Machine-learning estimates, not calculations

compound	theory	ideal work of separation [J/m²]
P3121 gallium arsenate (01-12)/I-42m NiSi3P4(102)	ML-predicted r²SCAN+rVV10	1